Rough figures, taken from calculations and perturbed at random

| formula | space group | case | functional | remark | result |
|---|---|---|---|---|---|
| monoclinic ZrO2 | - | missing O atom beside Sc substituting for Zr | approximate HSE06 | - | binding energy (positive if they attract) (between neutral defects) 4.38 eV |
| cubic Y2O3 | Ia-3 | Hf_Y-O_i pair | approximate HSE06 | - | binding energy when E_F lies at mid-gap 0.38 eV |
| zinc-blende GaAs | F-43m | nearest-neighbour configuration of Zn on the Ga sublattice and Zn substituting for Ga | approximate HSE06 | - | neutral complex dissociation energy -0.84 eV |
| wurtzite GaN | P63mc | Sn on the Ga sublattice adjacent to the Mg_Ga substitutional defect | approximate HSE06 | - | neutral complex dissociation energy 3.27 eV |
| 4H-SiC | - | magnesium substituting for silicon paired with a vacancy on the carbon site | approximate HSE06 | - | energy lowering upon pairing, Mg_Si(-2) + v_C(0) → Mg_Si–v_C(-2) 1.49 eV |
| monoclinic Ga2O3 | - | Fe on Ga's site next to Hf on Ga's site | approximate HSE06 | - | complex binding energy, Fe_Ga(0) + Hf_Ga(+1) → Fe_Ga–Hf_Ga(+1) 0.14 eV |
| alpha-Al2O3 | R-3c | N on O's site next to interstitial H | approximate HSE06 | - | neutral complex dissociation energy 5.66 eV |
| ferroelectric orthorhombic HfO2 | - | nitrogen on the oxygen site next to a silicon atom occupying a hafnium site | approximate HSE06 | - | energy gain upon N_O(-1) + Si_Hf(0) → N_O–Si_Hf(-1) 0.64 eV |
| α-quartz SiO2 | - | one N atom in place of a host O atom paired with Sn at a site normally held by Si at nearest-neighbour distance | approximate HSE06 | the host may rearrange around N_O–Sn_Si(+3); N_O–Sn_Si(+3) may not be converged | complex binding energy for total charge +3 1.7 eV |
| tetragonal SrTiO3 | I4/mcm | nearest-neighbour configuration of a single Sc atom replacing Ti and the Sc-on-Ti substitution | approximate HSE06 | sensitive to the host's soft mode; the perfect host can distort, which the reference lacks | binding energy (positive if they attract) (Fermi level at the conduction band's bottom) -0.24 eV |
| MgO | Fm-3m | 1NN complex of the V_O defect with one N atom in place of a host O atom | approximate HSE06 | N_O–v_O(+5) may not be converged | pair binding energy at total charge +5 -0.99 eV |
| Hf0.5Zr0.5O2 in hafnia's polar orthorhombic form, with Hf and Zr in alternate (001) planes | - | O at an interstitial site and a single O interstitial side by side | approximate HSE06 | - | binding energy of the complex formed via O_i(0) + O_i(0) → O_i–O_i(0) 0.42 eV |
| crystalline InGaZnO4, with Ga and Zn ordered in rows | - | nearest-neighbour pair of a vacancy on the In sublattice and the Li_Zn substitutional defect | approximate HSE06 | Li_Zn–v_In(0) can rearrange into a lower defect; the host may rearrange around Li_Zn–v_In(0); Li_Zn–v_In can rearrange into a lower defect; the host may rearrange around v_In(0) | energy released by the reaction Li_Zn(0) + v_In(0) → Li_Zn–v_In(0) 0.83 eV |
| C | Fd-3m | C at an interstitial site adjacent to the Si-on-C substitution | approximate HSE06 | - | stabilization energy of the pair in Si_C(0) + C_i(-2) → Si_C–C_i(-2) 2.81 eV |
| silicon | - | nearest-neighbor pair of a hydrogen atom at an interstitial site and gold on the silicon site | approximate HSE06 | - | energy gain upon Au_Si(-1) + H_i(+1) → Au_Si–H_i(0) 1.23 eV |